Throughout this document, values are a machine-learned model's estimates of what the named functional would produce, not calculations or measurements. Some random noise has been added.

Next is a single hafnium atom replacing W and nickel at a site normally held by W in adjacent positions in the 1L-WS$_{2}$ lattice, where surrogate HSE06 hybrid DFT puts the neutral binding energy (referenced to the two isolated neutral defects, positive if pairing is favoured) at 0.83 eV.
Surrogate HSE06 hybrid DFT puts the Eb (neutral pair from neutral constituents, > 0 is attractive) for a vacancy of P next to interstitial F in zinc-blende InP (F-43m) at 2.7 eV.
The value we adopt for the surrogate HSE06 hybrid DFT binding energy (neutral pair relative to its separate neutral parts, positive if bound) of beryllium on the Mo sublattice next to boron on the Mo sublattice in 1L-MoS$_{2}$ is 1.31 eV.
[surrogate HSE06 hybrid DFT] The binding energy of the complex (> 0 is attractive) for neutral pair from neutral constituents for the (Hf_Ti + In_Ti) complex in anatase TiO2 (I41/amd) is about 0.6 eV.
Surrogate HSE06 hybrid DFT puts the complex binding energy (positive = bound) for neutral defects for fluorine replacing oxygen complexed with iron replacing titanium (F_O–Fe_Ti) in anatase O2Ti at about 3.9 eV.
Property: Eb (neutral pair from neutral constituents, > 0 is attractive); system: a vacancy of O next to As on O's site in rutile TiO2 (P42/mnm); surrogate HSE06 hybrid DFT value: 1.76 eV.
Question: For the Na-La pair (Na(Sr)–La(Sr)) in tetragonal strontium titanium trioxide, what is the E_bind for neutral pair from neutral constituents (isolated defects minus complex) in surrogate HSE06 hybrid DFT? Answer: 3.1 eV.
The entry for the sodium interstitial next to the silver interstitial (Na_i–Ag_i) in o-HfO2 (Pca2_1) records the surrogate HSE06 hybrid DFT E_bind (neutral pair from neutral constituents, isolated defects minus complex) as about 0.8 eV.
For the pairing energy for neutral pair from neutral constituents (positive = bound) of a pair made of a silicon vacancy and a palladium dopant on a zirconium site in zircon (ZrSiO4), surrogate HSE06 hybrid DFT yields 2.2 eV.
Method: surrogate HSE06 hybrid DFT; property: binding energy Eb for neutral pair from neutral constituents (> 0 is attractive); structure: the (Mnᵢ–Auᵢ) defect complex in m-hafnia; value: 2.9 eV.
Going by surrogate HSE06 hybrid DFT, the binding energy (positive if they attract) (between neutral defects) for the complex formed by a Bi-for-La substitution and an Au-for-La substitution (Bi_La–Au_La) in hexagonal La₂O₃ should be about 2.98 eV.
